Estimates for ideal, clean interfaces

According to ML-estimated r2SCAN+rVV10, tetragonal Ta$_5$Si$_3$(211) on a bcc V(110) substrate has a work of separation of 4.52 J/m². According to ML-estimated r2SCAN+rVV10, hexagonal TlInS$_2$(10$\bar{1}$2) on a trigonal Si$_3$N$_4$(10$\bar{1}$0) substrate has a work of separation of 1.24 J/m². At the ML-estimated r2SCAN+rVV10 level, Ce(001) on Al-ended Ta2AlC(0001) (211 MAX structure) (remark: this method has passed no lab check, and failed one on pairs that react) shows a work of separation of 2.73 J/m². At the ML-estimated r2SCAN+rVV10 level, D8m V$_5$Si$_3$(101) on a hexagonal Nb$_4$AlC$_3$(0001) substrate shows a work of separation of 4.49 J/m². According to ML-estimated r2SCAN+rVV10, MAX-phase Ti$_2$GaN(0001) on a cubic LaRu$_2$(100) substrate has a work of separation of 4.09 J/m². At the ML-estimated r2SCAN+rVV10 level, hexagonal Y$_5$Ge$_3$(0001) on a cubic VN(100) substrate shows a work of separation of 1.74 J/m². At the ML-estimated r2SCAN+rVV10 level, PbFCl-type BaHCl(101) on a pyrite-type RuSe$_2$(100) substrate shows a work of separation of 1.01 J/m². At the ML-estimated r2SCAN+rVV10 level, the Re(0001)–La-terminated La$_2$SiO$_5$(010) interface (remark: this method failed a lab check: a work of adhesion's change between two substrates) shows a work of separation of 1.19 J/m². At the ML-estimated r2SCAN+rVV10 level, orthorhombic Nb$_2$B$_3$(010) on a hexagonal NbN(10$\bar{1}$0) substrate shows a work of separation of 3.62 J/m². At the ML-estimated r2SCAN+rVV10 level, La(001) on MgB2(10−11) (aluminium diboride structure) (remark: this method has passed no lab check, and failed one on pairs that react) shows a work of separation of 2.34 J/m². According to ML-estimated r2SCAN+rVV10, NaCl-type LaBi(100) on a zinc-blende ZnTe(110) substrate (remark: this method failed a lab check: work of separation) has a work of separation of 0.46 J/m². At the ML-estimated r2SCAN+rVV10 level, delafossite PtCoO$_2$(0001) on a hexagonal Ru$_7$B$_3$(0001) substrate shows a work of separation of 5.62 J/m². At the ML-estimated r2SCAN+rVV10 level, Im-3m Na(110) on Ibam V6Si5(011) shows a work of separation of 1.17 J/m². At the ML-estimated r2SCAN+rVV10 level, MAX-phase Zr$_2$InN(0001) on a tetragonal Mo$_5$Ge$_3$(110) substrate shows a work of separation of 3.81 J/m². At the ML-estimated r2SCAN+rVV10 level, cubic GaSb(110) on an orthorhombic GdAlO$_3$(100) substrate shows a work of separation of 0.48 J/m². At the ML-estimated r2SCAN+rVV10 level, Nb(110) on SiO2(111) (α-cristobalite structure) (remark: this method failed a lab check: a work of adhesion's change between two substrates) shows a work of separation of 1.53 J/m². At the ML-estimated r2SCAN+rVV10 level, P4/mcc NbTe4(100) on Fm-3m CaO(100) (remark: this method failed a lab check: work of separation) shows a work of separation of 0.43 J/m². According to ML-estimated r2SCAN+rVV10, orthorhombic BaAg$_2$(121) on a cubic CsH(110) substrate (remark: this method failed a lab check: work of separation) has a work of separation of 0.64 J/m². According to ML-estimated r2SCAN+rVV10, the TiAl(101)–SrF$_2$(110) interface (remark: this method failed a lab check: a work of adhesion's change between two substrates) has a work of separation of 0.65 J/m². At the ML-estimated r2SCAN+rVV10 level, orthorhombic OsAs$_2$(010) on a cubic ZrO$_2$(111) substrate shows a work of separation of 0.88 J/m². At the ML-estimated r2SCAN+rVV10 level, the Cd(0001)–Ga-terminated Ti$_2$GaC(0001) interface (remark: this method has passed no lab check, and failed one on pairs that react) shows a work of separation of 1.46 J/m². At the ML-estimated r2SCAN+rVV10 level, tetragonal V$_3$B$_2$(100) on a cubic HoTl(100) substrate shows a work of separation of 3.75 J/m². At the ML-estimated r2SCAN+rVV10 level, Pm-3n Mo3Ga(100) on Pm-3m FeNi3(100) shows a work of separation of 5.18 J/m². According to ML-estimated r2SCAN+rVV10, tetragonal SrNb$_4$O$_6$(001) on a tetragonal ZnGa$_2$Te$_4$(100) substrate (remark: this method failed a lab check: work of separation) has a work of separation of 0.88 J/m². At the ML-estimated r2SCAN+rVV10 level, tetragonal AgAuF$_4$(110) on a cubic ScPtSb(110) substrate shows a work of separation of 2.81 J/m². According to ML-estimated r2SCAN+rVV10, Cmcm HfGe2(021) on P63/mcm Zr5Si3(10-10) has a work of separation of 3.08 J/m². According to ML-estimated r2SCAN+rVV10, tetragonal Ti$_5$Te$_4$(110) on a rhombohedral UO$_2$F$_2$(0001) substrate (remark: this method failed a lab check: work of separation) has a work of separation of 0.7 J/m². At the ML-estimated r2SCAN+rVV10 level, P63/mmc Pr(0001) on P63/mmc Os(10-11) shows a work of separation of 4.05 J/m². At the ML-estimated r2SCAN+rVV10 level, L12 NbRh$_3$(110) on a tetragonal Cu$_2$S(100) substrate (remark: this method failed a lab check: work of separation) shows a work of separation of 2.48 J/m². According to ML-estimated r2SCAN+rVV10, hexagonal NiSb(0001) on an orthorhombic PdGe(111) substrate has a work of separation of 3.03 J/m². At the ML-estimated r2SCAN+rVV10 level, fcc Pd(110) on a cubic PbTe(100) substrate (remark: this method failed a lab check: work of separation) shows a work of separation of 2.15 J/m². At the ML-estimated r2SCAN+rVV10 level, cubic Laves phase YPt$_2$(111) on a cubic CdTe(111)B substrate (remark: this method failed a lab check: work of separation) shows a work of separation of 1.91 J/m².